Estimates, from a fitted model

# ML-estimated c lattice parameter [angstroms]; ML-estimated formation enthalpy per atom [eV atom⁻¹]; ML-estimated highest zone-centre phonon frequency [cm^-1]; ML-estimated Debye θ [kelvin]; ML-estimated Young's modulus [GPa]
K$_{3}$Mn$_{2}$F$_{9}$ (P6$_{3}$/m, no. 176) | 7.09, -2.98, 590, 305, 43.9
NiIrF$_{6}$ (R$\bar{3}$, no. 148) | 13.44, -1.80, 609, 271, 56
SmGe3Ru2O9 (P63/mmc, hexagonal) | 10.37, -1.94, 848, 400, 133
SmCuN$_{2}$ (I4/mmm, no. 139) | 9.87, -0.79, 663, 383, 177
Nb$_{0.17}$Ti$_{0.83}$S$_{2}$ (P$\bar{3}$m1, no. 164) | 7.95, -1.40, 391, 328, 69
K$_{3}$NiH$_{5}$ (P4/mbm, no. 127) | 6.78, -0.27, 1520, 291, 27.7
EuCu2Sn2 (P4/nmm) | 10.90, -0.41, 203, 216, 71
Zr$_{3}$Fe$_{4}$Si$_{2}$ (P$\bar{6}$2m, no. 189) | 4.840, -0.62, 379, 427, 229
PrYbGe3 (P63/mmc) | 9.06, -0.81, 242, 244, 96
BeSe$_{3}$Pt$_{2}$ (P$\bar{3}$m1, no. 164) | 5.43, -0.51, 494, 225, 81
Ho$_{6.64}$FeIn$_{6.36}$ (P6$_{3}$/mmc, no. 194) | 6.70, -0.54, 186, 225, 92
Tm$_{20}$Li$_{11}$ (R$\bar{3}$, no. 148) | 9.62, -0.01, 236, 178, 36.5
CoMnTeO$_{6}$ (P312, no. 149) | 6.76, -1.44, 722, 487, 177
La$_{0.7}$Ho$_{0.3}$Si$_{1.7}$P$_{2}$ (I4/mmm, no. 139) | 13.85, -0.80, 491, 388, 120
Be2F8LiRb3 (P-3m1) | 9.45, -3.35, 807, 283, 36.4
Al2Ge4Pb3O14 (P321) | 6.41, -2.05, 948, 357, 108
Eu$_{4}$F$_{6}$O (P6$_{3}$mc, no. 186) | 7.66, -3.93, 382, 291, 84
Cu$_{4}$Dy$_{3}$Ge$_{2}$ (P$\bar{6}$2m, no. 189) | 4.479, -0.59, 230, 327, 140
CsAgC1.96N0.04 (P42/mmc) | 8.92, 0.27, 2104, 156, 25.8
MgNiY (P-62m) | 3.912, -0.29, 259, 277, 65
Sr$_{2}$Si$_{2}$Bi$_{2}$OF$_{2}$ (I4/mmm, no. 139) | 21.44, -2.01, 674, 208, 65
K$_{2}$PdBr$_{0.4}$Cl$_{3.6}$ (P4/mmm, no. 123) | 4.193, -1.62, 330, 185, 19.9
CsYbO$_{2}$ (R$\bar{3}$m, no. 166) | 17.29, -2.93, 506, 276, 104
Be$_{2}$SnGeAs$_{4}$ (I$\bar{4}$, no. 82) | 10.96, -0.20, 552, 373, 115